Rough figures, taken from calculations and perturbed at random

crystal, system, theory, remark, -1/-3 level below the conduction band minimum [eV]
polar orthorhombic HfO2, complex of a Ta atom occupying a Hf site and Y at a Hf site, approximate HSE06, some electrons of Ta_Hf–Y_Hf(-3) may be the host's own, 0.68